Output of a DFT surrogate for real and hypothetical materials

With ML-DFT (r2SCAN), we obtain for Rb₂Sn₂O₃ (rubidium tin oxide) in No. 166 (remark: without LO-TO splitting) a highest optical phonon frequency at Γ of 675 cm^-1.